Machine-learning estimates, not calculations

formula & method & remark & W_sep [J/m²] \\
\hline
CaTi2O4 (010) [Cmcm]/Cu (100) [Fm-3m] junction & estimated r2SCAN+rVV10 & - & 2.02 \\
Ru (0001)/Y-ended YB2 (0001) (aluminium diboride type) & estimated r2SCAN+rVV10 & this method has passed no lab check, and failed one on pairs that react & 3.82 \\
RhSi (111) [P213]/Co (111) [Fm-3m] junction & estimated r2SCAN+rVV10 & - & 3.72 \\
V3B2 (100) [P4/mbm]/InGaSb2 (100) [P-4m2] [zincblende (110)] junction & estimated r2SCAN+rVV10 & this method failed a lab check: work of separation & 2.45 \\
CaCl2 (010) [Pnnm]/LaCuOSe (102) [P4/nmm] junction & estimated r2SCAN+rVV10 & - & 0.66 \\
P-62m Pt2Ge(10-10) on Ibam Ba2ZnAs2(010) & estimated r2SCAN+rVV10 & this method failed a lab check: work of separation & 1.86 \\
InP (100) [F-43m]/CoAl2O4 (100) [Fd-3m] junction & estimated r2SCAN+rVV10 & - & 2.2 \\
Sr2SnS4 (100) [Ama2]/TlCl (110) [Pm-3m] junction & estimated r2SCAN+rVV10 & - & 0.5 \\
YRh2 (110) [Fd-3m]/YSi (001) [Cmcm] junction & estimated r2SCAN+rVV10 & - & 3.07 \\
ZrTe3 (001) [P21/m]/TiB (101) [Pnma] junction & estimated r2SCAN+rVV10 & - & 2.77 \\
Cd (0001)/Si2N2O (010) (sinoite type) & estimated r2SCAN+rVV10 & this method failed its lab check & 0.94 \\
Co2B (101) [I4/mcm]/In (101) [I4/mmm] junction & estimated r2SCAN+rVV10 & - & 2.46 \\